# Values estimated by a neural network for real and hypothetical materials (not first-principles results)

Q: What does ML-r2SCAN + SOC give for B26H20N2O2Se4 (P-1)?
A: The r2SCAN+SOC band gap is 3.03 eV.

Q: What does ML-r2SCAN + SOC give for K4CaF6 (R-3c)?
A: The r2SCAN+SOC band gap is 7.08 eV.